{"formula": "DyGa", "sg": "No. 221", "xc": "ML-DFT (r2SCAN)", "shear modulus G [GPa]": 31.8}
{"formula": "Ti₄Fe₃", "sg": "No. 11", "xc": "ML-DFT (r2SCAN)", "shear modulus G [GPa]": 68}
{"formula": "ordered Sr₀.₇₅Ca₀.₂₅Fe₃O₈", "sg": "No. 12", "xc": "ML-r²SCAN+U", "shear modulus G [GPa]": 50}
{"formula": "BeB₄C₂N₂", "sg": "No. 62", "xc": "ML-r²SCAN+rVV10", "shear modulus G [GPa]": 117}
{"formula": "CsRb₂Bi", "sg": "No. 225", "xc": "ML-DFT (r2SCAN)", "shear modulus G [GPa]": 6.5}
{"formula": "YBe₂(BO₃)₂(OH)·H₂O", "sg": "No. 1", "xc": "ML-r²SCAN+rVV10", "shear modulus G [GPa]": 60}
{"formula": "Rb₂K₃IO₆", "sg": "No. 12", "xc": "ML-r²SCAN+rVV10", "shear modulus G [GPa]": 24.5}
{"formula": "BaBi₂PdPt", "sg": "No. 139", "xc": "ML-r²SCAN+rVV10", "shear modulus G [GPa]": 23.5}
{"formula": "Ca8Nb5Cu8Sn6Ge6", "sg": "Im-3m", "xc": "ML-DFT (r2SCAN)", "shear modulus G [GPa]": 52}
{"formula": "ZrRhZn", "sg": "No. 194", "xc": "ML-DFT (r2SCAN)", "shear modulus G [GPa]": 40.1}
{"formula": "Ge6H9NO6", "sg": "P-1", "xc": "ML-r²SCAN+rVV10", "shear modulus G [GPa]": 9.0}
{"formula": "AlB", "sg": "No. 166", "xc": "ML-r²SCAN+D4", "shear modulus G [GPa]": 78}